Formula, Symmetry, Theory, Incompressibility [GPa]
Sc6Ge10O29, "P-1, No. 2", ML-r2SCAN, 194
Ca5InC12(BH4)2, "P21/m, No. 11", ML-r2SCAN+rVV10, 83